Estimated by a model fitted to DFT

When the nearest-neighbour pair of one C atom in place of a host As atom and Nb on the Ga sublattice in zinc-blende GaAs is calculated with ML-estimated HSE06 (remark: shallow levels aren't counted), the charge transition level (+1/0) below the conduction band minimum is 0.65 eV.